Estimates from a network trained on simulations for known or invented materials (not calculations):

trigonal Sr13Al4PN2F3 (No. 156) by ML-r²SCAN → Re(ε) at 633 nm 5.2
orthorhombic Nb6N4P (No. 63) by ML-r²SCAN → Re(ε) at 633 nm -8.3